ML-r2SCAN+rVV10 predicts that tetragonal Ni₃IrBa₂Sb₄ (space group P4̄m2) has an E_coh per atom of 4.3 eV/atom.
ML-r2SCAN+rVV10 predicts that monoclinic Bi₂ZrRb₂S₆ (space group C2/m) has an E_coh per atom of 4.0 eV/atom.
ML-r2SCAN gives cubic InScF₆ (space group Fm3̄m) an E_coh per atom of 5.0 eV/atom.
ML-r2SCAN predicts that rock-salt lutetium nitride has an E_coh per atom of 6.6 eV/atom.